ML estimates for possibly hypothetical materials (not simulated directly).

Ru7Te3 in P63mc; ML-r²SCAN; plasma frequency 2.06 eV
Y2Ir2Si in C2/c; ML-r²SCAN; plasma frequency 2.68 eV
amorphous Si53Al47 oxynitride with 69% N; ML-r2SCAN with HSE06's shift (remark: a learned potential made the glass; this method failed a lab check); estimated Tauc gap 4.73 eV
AlCoO3 in No. 161; ML-PBEsol+U; electronic permittivity 6.78
Ge–GaP0.4375As0.5625 heterointerface on Si0.1875Ge0.8125(001); ML-HSE06+SOC (remark: this method failed a lab check); hole barrier from the first layer into the second 0.72 eV
Mo3Ga2N in P4132, (210) surface; ML-r²SCAN; work function 4.28 eV
a-TiO2-Sc2O3 (26.6 mol% Sc2O3, balance TiO2); ML-r2SCAN+rVV10 (remark: a learned potential made the glass); formation energy -3.52 eV/atom
BeCN2 in No. 122, Cu incorporated on the Be sublattice (Cu_Be); ML-HSE06 (remark: further charges may be stable); transition level above valence band (+1/0) 0.03 eV